Provenance: each value below was estimated by a machine-learned model emulating the named method, and none was calculated or measured. Some random noise has been added.

System: Pt(111) on B-ended ReB2(0001) (rhenium diboride structure) with 7.9e14 atoms/cm² of F between them (remark: this method has passed no lab check, and failed one on pairs that react); functional: estimated r2SCAN+rVV10; interfacial work of separation (both surfaces relaxed, impurity retained by the one that binds it more strongly): about 0.9 J/m2.
For the work of separation for Cu(001) on MgF2(110) (rutile structure) with 1.3e15 atoms/cm² of Cl where the two meet (remark: not checked against measurements), the estimated r2SCAN value is about 0.2 J/m².
Within the estimated r2SCAN+rVV10 approximation, the separation energy per unit area (after relaxation, impurity kept on the side that minimizes the energy) for the La(001)-on-Hf-ended orthorhombic perovskite-type SrHfO3(101) interface carrying C at a dose of 1.1e15 cm^-2 (remark: this method failed a lab check: a work of adhesion's change between two substrates) takes the value 0.4 J/m².
Based on estimated r2SCAN+rVV10, the work of separation (relaxed separated slabs minus the joined interface, per unit area, with the impurity on its preferred side) for MoN-ended MoN(11-20) (δ-MoN structure) covered first with Zr at an areal density of 9.9 nm^-2 and then with Au(111) (remark: this method has passed no lab check, and failed one on pairs that react) is estimated at 3.9 J/m².
For Ag(111) on α-MoB-type MoB(112) with N at a dose of 5.2e14 cm^-2 where the two meet (remark: not checked against measurements), we find the estimated r2SCAN relaxed adhesion energy (work per area to split the interface, minimized over which surface keeps the impurity) to be about 0.98 J/m².
